A fitted model's guesses for known or invented materials (not first-principles results).

ML-r2SCAN+rVV10 gives the (0001) AgY$_{3}$SiS$_{7}$ surface (#173) (from the bulk band edges) an E$_{vac}$ − E$_{VBM}$ of 5.9 eV.
ML-r²SCAN predicts that the ($\bar{1}$14) Ca$_{6}$VSi$_{3}$BiO$_{16}$ surface (#2) (from the bulk band edges) has an E$_{vac}$ − E$_{VBM}$ of 5.6 eV.
ML-HSE06 gives the (001) surface of HfI2Br (C2/m) (from the bulk band edges) an E$_{vac}$ − E$_{VBM}$ of 4.7 eV.
ML-HSE06 predicts that the (112) RuBaO$_{4}$ surface (#88) (from the bulk band edges) has an E$_{vac}$ − E$_{VBM}$ of 6.2 eV.
ML-r2SCAN+rVV10 predicts that the (114) surface of Mg2SrZn2Se5 (I-4m2) (from the bulk band edges) has an E$_{vac}$ − E$_{VBM}$ of 5.6 eV.
ML-HSE06 predicts that the (011) surface of Ba2SiO4 (P21/c) (from the bulk band edges) has an E$_{vac}$ − E$_{VBM}$ of 5.6 eV.
ML-r2SCAN+rVV10 predicts that the (110) In$_{4}$GaSb$_{5}$ surface (#44) (from the bulk band edges) has an E$_{vac}$ − E$_{VBM}$ of 4.7 eV.
ML-HSE06 gives the (10$\bar{1}$1) PaNa$_{5}$S$_{5}$ surface (#148) (from the bulk band edges) an E$_{vac}$ − E$_{VBM}$ of 5.3 eV.